Properties predicted by machine learning:

rhombohedral Be2MgS3 (R3m, rhombohedral) / ML-r2SCAN+rVV10 / estimated band gap volume deformation potential 2.27 eV
orthorhombic HfSCl3 (P2_12_12_1, orthorhombic) / ML-r2SCAN+U / estimated band gap volume deformation potential 0.55 eV
orthorhombic C10H6Br2O (C222, orthorhombic) / ML-r2SCAN+rVV10 / estimated band gap volume deformation potential 1.57 eV
trigonal TcNb2Ba3O9 (P-3m1, trigonal) / ML-r2SCAN+U / estimated band gap volume deformation potential 3.92 eV
rhombohedral GaSb6H4IN2Cl2 (R3, rhombohedral) / ML-r2SCAN+rVV10 / estimated band gap volume deformation potential 2.07 eV
triclinic TiZrAu2O5 (P-1, triclinic) / ML-r2SCAN+U / estimated band gap volume deformation potential 1.73 eV
SiAs2Se4 (P42/m) / ML-r2SCAN+rVV10 / estimated band gap volume deformation potential 2.67 eV
SrGaPO (Pbam) / ML-r2SCAN meta-GGA / estimated band gap volume deformation potential -1.22 eV
monoclinic SrHgP2O7 (C2, monoclinic) / ML-r2SCAN meta-GGA / estimated band gap volume deformation potential -3.19 eV
orthorhombic Zn2BaAsN (Cmcm, orthorhombic) / ML-r2SCAN meta-GGA / estimated band gap volume deformation potential 0.41 eV
tetragonal SnNa3H7 (P4_2/mnm, tetragonal) / ML-r2SCAN meta-GGA / estimated band gap volume deformation potential -0.18 eV
Ra2MgH6 (P-3m1) / ML-r2SCAN meta-GGA / estimated band gap volume deformation potential -0.49 eV